Surrogate-model predictions

Within ML-r²SCAN+rVV10, Cmcm Zr$_{3}$AlN(001)/I$\bar{4}$ Ti$_{3}$Ge(101) is found to have a work of separation of 3.58 J/m².